Estimates for ideal, clean interfaces

Compound  Functional  Remark  Result
rock-salt InTe (110)/fcc Co (100) junction  ML-estimated r2SCAN+rVV10  -  interface separation energy 2.1 J/m2
cubic BeS (111)B/trigonal CaZn2As2 (0001) junction  ML-estimated r2SCAN+rVV10  -  interface separation energy 1 J/m2
P-3m1 Sc2C(0001) on P42/mnm IrO2(100)  ML-estimated r2SCAN+rVV10  -  interface separation energy 5.7 J/m2
Ga (010) on monoclinic tungsten trioxide-type WO3 (010)  ML-estimated r2SCAN+rVV10  this method failed a lab check: a work of adhesion's change between two substrates  work of interfacial separation per unit area 0.7 J/m2